Q: What does ML-DFT (r2SCAN) give for Ga2Hf2O7 (Amm2)?
A: The bulk modulus is 189 GPa.

Q: What does ML-r2SCAN with HSE06 band edges give for F on S's site in Li2S (P43212) (remark: further charges may be stable)?
A: The transition level above valence band (+1/0) is 3.56 eV.

Q: What does ML-DFT (r2SCAN) give for Al5Si2Ge3Pt30 (I-42m)?
A: The bulk modulus is 237 GPa.

Q: What does ML-hybrid DFT (HSE06) give for the (101) monoclinic NaScP2Se6 surface (No. 4) (from the bulk band edges)?
A: The ionization energy is 6.22 eV.

Task: estimate the ML-r2SCAN on a learned potential's paths result for Ir interstitial migration in monoclinic Y2Ir2Sn (No. 15) (path: the easiest).
Answer: migration barrier 0.88 eV

Task: estimate the ML-DFT (r2SCAN) result for aluminum arsenide (001) contacted by copper monotelluride.
Answer: interface energy 0.60 J/m²

Q: What does ML-DFT (r2SCAN) give for the a-SiO2/a-HfO2 heterostructure with a ternary oxide interlayer of 50 cation% P and 50 cation% Tl (remark: a learned potential made the glass; this method failed a lab check; the HfO2 is largely crystalline)?
A: The threshold shift is -0.945 V.

Q: What does ML-r2SCAN with HSE06 band edges give for the point defect Ba_i in orthorhombic Ba2ZnS3 (No. 62) (Δμ at the growth limit of lowest defect ΔHf) (remark: further charges may be stable)?
A: The formation energy with Fermi level in mid gap is 3.72 eV.

Task: estimate the ML-DFT (r2SCAN) result for SrP4 (P21/c).
Answer: electronic permittivity 7.90

Task: estimate the ML-r2SCAN+rVV10 result for non-crystalline Al0.39Hf0.4Ta0.21O1.91 (remark: a learned potential made the glass).
Answer: formation energy -3.38 eV/atom

Task: estimate the ML-r2SCAN with HSE06 band edges result for silicon(111) contacted by ErZn12 (remark: this method failed a lab check; 4f levels left out).
Answer: electron barrier 0.47 eV

Q: What does ML-DFT (r2SCAN) give for SiGe(001) contacted by HfGa3?
A: The interface energy is 1.00 J/m².

Q: What does ML-DFT (r2SCAN) give for crystalline Ir3Zr on amorphous Al2O3 (remark: a learned potential made the glass)?
A: The unrelaxed work of separation is 2.78 J/m².

Q: What does ML-r2SCAN+rVV10 give for non-crystalline Sn0.58Zr0.38Zn0.04O1.96 (remark: a learned potential made the glass)?
A: The formation energy is -2.47 eV/atom.

Task: estimate the ML-r2SCAN+rVV10 result for non-crystalline Ge0.16Sb0.54Te0.19Se0.11 (remark: a learned potential made the glass).
Answer: density 5.82 g/cm³

Task: estimate the ML-r2SCAN+rVV10 result for hexagonal aluminum nitride (10-10) on a cubic zinc selenide (110) substrate (remark: this method failed a lab check).
Answer: work of separation 0.98 J/m²

Q: What does ML-r2SCAN+rVV10 with HSE06 band edges give for the interface between tungsten(110) and indium tantalate (−111)?
A: The electron barrier is 1.62 eV.

Q: What does ML-r2SCAN+rVV10 give for tetragonal MnIr(110) on a cubic zinc sulfide (110) substrate (remark: this method failed a lab check)?
A: The work of separation is 1.95 J/m².

Q: What does ML-r2SCAN+rVV10 give for BL SnPHO3 (remark: this method failed a lab check)?
A: The work of separation is 0.320 J/m².

Q: What does ML-r2SCAN+D3 give for non-crystalline Ge0.12Si0.09Te0.38Se0.41 (remark: a learned potential made the glass)?
A: The predicted gap without tail states is 1.31 eV.

Q: What does ML-r2SCAN+rVV10 give for the (001) surface of AsPSe2Br2 (Pnma)?
A: The surface energy is 0.16 J/m2.

Task: estimate the ML-DFT (r2SCAN) result for gallium phosphide (001) contacted by tantalum disilicide.
Answer: interface energy 1.54 J/m²

Task: estimate the ML-DFT (r2SCAN) result for the (110) tetragonal YZnGe2 surface (No. 139).
Answer: adsorption energy of OH by r2SCAN -1.59 eV

Task: estimate the ML-DFT (r2SCAN) result for the (10-1) surface of Hf7IrO16 (P1) (from the bulk band edges).
Answer: ionization energy 5.09 eV